A machine-learned model estimated all of the following values to approximate the stated functional; they are not calculations or measurements. Some random noise has been added.

Q: What is the estimated r2SCAN meta-GGA interfacial segregation energy for P on a host lattice site located at the Si(110)/TiIr boundary (remark: an idealized interface)? A: -1.1 eV.
The table lists the estimated HSE06 hybrid DFT E_bind for neutral defects (isolated defects minus complex) for the titanium–zirconium complex (Ti_i–Zr_i) in diamond cubic Si as 1.3 eV.
Note on Ag(Al)-N(O) in θ-Al₂O₃: binding energy (> 0 is attractive) for neutral pair from neutral constituents with estimated HSE06 hybrid DFT is about 1.5 eV.
The estimated HSE06 hybrid DFT result for the binding energy E$_{b}$ (neutral defects, energy released on pairing) of Re on W's site next to Se on S's site in 2H-WS2 (P63/mmc) is -0.1 eV.
The estimated r2SCAN meta-GGA data give the segregation energy (dopant energy at the best interface site minus that inside the semiconductor) for the B_Ge substitutional defect in the interfacial region of ErAs/Ge(110) (remark: an idealized interface) as -1.2 eV.
Turning to Se on Sb's site next to interstitial Zn in zinc-blende GaSb (F-43m), the estimated HSE06 hybrid DFT complex binding energy for neutral pair from neutral constituents (positive = bound) amounts to 0.58 eV.
Property: association energy for neutral pair from neutral constituents (positive if bound); system: N on O's site next to interstitial Al in monoclinic HfO2 (P21/c); estimated HSE06 hybrid DFT value: 4.4 eV.
The estimated r2SCAN meta-GGA functional places the relaxed film-substrate work of separation for the interface between Hf(0001) and HfO2(111) (baddeleyite type) containing 7.5 Cl atoms per square nanometre (remark: not checked against measurements) at about 0.20 J/m².
For one Pt atom in an interstitial position sitting between the TaV2 (relaxed from COD 1527465) film and the Si(110) surface (remark: an idealized interface), we find the estimated r2SCAN meta-GGA interfacial dopant segregation energy to be -2.4 eV.
According to estimated r2SCAN meta-GGA, the separation energy per unit area (after relaxation, impurity kept on the side that minimizes the energy) for a layer of In(101) on a substrate of N-terminated TaN(0001) (tungsten carbide type) with 9.0e14 atoms/cm² of P sandwiched between them (remark: not checked against measurements) equals 0.9 J/m².
We report the estimated HSE06 hybrid DFT binding energy (positive if they attract) (between neutral defects) for a defect pair of Ag on the Zn site and Zr at an interstitial site in wurtzite ZnO as about 3.5 eV.
The table lists the estimated HSE06 hybrid DFT Eb (neutral pair from neutral constituents, positive if bound) for Co on Zr's site next to Ni on Si's site in ZrSiO4 (I41/amd) as 1.2 eV.
